Estimated by a model fitted to DFT

Within ML-predicted r2SCAN+rVV10, P6/mmm ThNi2(10-11) on Fm-3m SrO(100) (remark: this method failed a lab check: work of separation) is found to have a work per unit area to separate the interface into two free surfaces of 0.98 J/m².

LaCuO2 (01-12) [R-3m] grown on K2MgH4 (001) [I4/mmm] was studied in ML-predicted r2SCAN+rVV10, where its work per unit area to separate the interface into two free surfaces equals 0.56 J/m².